Properties predicted by machine learning for materials that may not exist (not simulated directly):

SbO(PO4) (P212121) | ML-HSE06 hybrid DFT | ε<sub>inf</sub> 2.85
BeAl<sub>2</sub>Ge<sub>2</sub>As<sub>4</sub> (P1, No. 1) | ML-r²SCAN+rVV10 | electron effective mass 0.32 m_e
cubic ZrN(100)/tetragonal KAlF<sub>4</sub>(001) | ML-r²SCAN+rVV10 with HSE06 band edges (remark: this method failed a lab check) | Schottky barrier height for electrons 3.51 eV
TiAl(101) on NaTaO3(001) (orthorhombic perovskite structure) | ML-r²SCAN+rVV10 with HSE06 band edges | Schottky barrier height for electrons -0.04 eV
Hf-Pd-Zn compound Hf<sub>2</sub>Pd<sub>3</sub>Zn (P4mm, No. 99) | ML-r2SCAN meta-GGA | predicted band gap E<sub>g</sub> 0.00 eV
Tl<sub>5</sub>SbSe<sub>4</sub> (C2/m, No. 12) | ML-r²SCAN+U and PBEsol+U | ε<sub>inf</sub> 17.4
Rb<sub>3</sub>SrCa<sub>2</sub>As<sub>3</sub> (rubidium strontium calcium arsenide) (F-43m, No. 216) | ML-r2SCAN meta-GGA | E<sub>form</sub> -0.97 eV atom⁻¹
W<sub>3</sub>La/a-SiO<sub>2</sub> stack | ML-r2SCAN meta-GGA (remark: a learned potential made the glass) | unrelaxed work of separation 2.10 J/m²